Zn3Sn2Ge3P6 (I-43m)
functional: ML-HSE06
ΔH_f: -0.1 eV/atom

amorphous SiO2/HfO2 with an oxide layer of 50% Sr and 50% Nb
functional: ML-r2SCAN
remark: a learned potential made the glass; this method failed a lab check; the HfO2 is largely crystalline
shift in threshold voltage: -0.66 V

Sm2Mg5B6IrO19 (Cc)
functional: ML-r2SCAN
electron effective mass m*: 20 m0

Al14Ga7B3Sb24 (P-1)
functional: ML-GW (G0W0@HSE06)
predicted E_g: 1.3 eV

Sb(0001) bonded to VC(001)
functional: ML-r2SCAN+rVV10
remark: this method failed a lab check
ideal work of separation: 0.6 J/m^2

LiMnTe2 (Fd-3m)
functional: ML-r2SCAN
room-temperature resistivity: 70 μΩ cm

AgCuCaSiTe4 (1 0 3) (I-4)
functional: ML-r2SCAN+rVV10
surface energy σ: 0.4 J/m^2

PdRuSi2Te2 (0 1 1) (P21/c)
functional: ML-r2SCAN+rVV10
work function Φ: 4.8 eV

Cr5Al2C3 (R-3m)
functional: ML-PBEsol
room-temperature resistivity: 53 μΩ cm

W (Pm-3n), dilute limit of Ag doping
functional: ML-r2SCAN
heat of solution ΔH_sol from the pure element: 2.4 eV

TmCoGe2 (0 1 0) (Cmcm)
functional: ML-RPBE
E_ad of H using RPBE: -0.2 eV

Ti4Si3GeO16 (Cmmm), temperature: 300 K
functional: ML-r2SCAN
monoisotopic lattice thermal conductivity: 19 W/m-K

a-Zr20.2Ti11.2P1.7O66.9
functional: ML-r2SCAN+rVV10
remark: a learned potential made the glass
tensile modulus: 128 GPa

K0.5Ag0.5Ta0.5Nb0.5O3–KTaxNb1−xO3 (x = 0.5) heterointerface, (001) orientation, at the in-plane lattice constant of NaTa0.75Sb0.25O3
functional: an ML model of a dielectric-dependent hybrid with spin–orbit coupling
remark: this method failed a lab check
conduction band offset of KTa0.5Nb0.5O3 with respect to K0.5Ag0.5Ta0.5Nb0.5O3: -0.1 eV

NbO (Imma)
functional: ML-PBEsol
room-temperature resistivity: 19 μΩ cm

amorphous SiO2/HfO2 with an oxide layer of 75% Ti and 25% Sc
functional: ML-r2SCAN
remark: a learned potential made the glass; this method failed a lab check; the HfO2 is largely crystalline
shift in threshold voltage: -0.07 V

Ba6SnO8 (Fm-3m)
functional: ML-DD-RSH-CAM with spin-orbit coupling
predicted E_g: 4.4 eV

PtCrRhO6 (P-31c)
functional: ML-r2SCAN
shear modulus G: 102 GPa

SrPdTe (0001) (P-6m2)
functional: ML-r2SCAN+rVV10
surface energy σ: 1.0 J/m^2

Ba5Ca5CuBi (Ibam)
functional: ML-r2SCAN
ΔH_f: -0.2 eV/atom

MgW3S4 (P-1), antimony replacing sulfur, at the chemical potential limit most favorable to the defect
functional: ML-r2SCAN with HSE06 band edges
remark: further charges may be stable
defect formation energy with E_F halfway between the VBM and CBM: 1.4 eV

KLa10Bi5Sb2As4 (Immm)
functional: ML-r2SCAN+rVV10
predicted E_g: 0.0 eV

ZrVTe3MoS2 (Imm2)
functional: ML-r2SCAN+rVV10
remark: without LO-TO splitting
highest-frequency Γ mode without LO–TO splitting: 386 cm^-1

Pb14H14AgN5O3 (P2/c)
functional: ML-r2SCAN+rVV10
electron effective mass m*: 0.4 m0

Cu2Ga2TeS3 (C2), As on S's site, in the growth that favours it most
functional: ML-r2SCAN with HSE06 band edges
remark: further charges may be stable
defect formation energy with E_F halfway between the VBM and CBM: 0.5 eV

amorphous iron-silicon-boron (58 at.% Fe, 32 at.% Si and 10 at.% B)
functional: ML-r2SCAN
remark: a learned potential made the glass
density (d): 6.3 g/cm^3

Mg31CaO32 (Pm-3m)
functional: ML-r2SCAN
average linear thermal expansion coefficient at room temperature: 10 ppm/K

Au3Ru/amorphous HfO2 interface
functional: ML-r2SCAN
remark: a learned potential made the glass; this method failed a lab check
effective work function: 4.8 eV

In0.875Ga0.125As/In0.75Ga0.25As0.5625Sb0.4375 on GaSb(001)
functional: ML-HSE06 with spin–orbit coupling
remark: this method failed a lab check
conduction band offset of In0.75Ga0.25As0.5625Sb0.4375 with respect to In0.875Ga0.125As: 0.3 eV

TiNiAs3N2 (P-3m1)
functional: ML-r2SCAN
ΔH_f: -0.5 eV/atom

U3FeCo12 (2 1 1) (Im-3m)
functional: ML-r2SCAN
work function Φ: 4.0 eV

LiLuW2O8 (P2/c)
functional: ML-r2SCANh
remark: without LO-TO splitting
highest-frequency Γ mode without LO–TO splitting: 942 cm^-1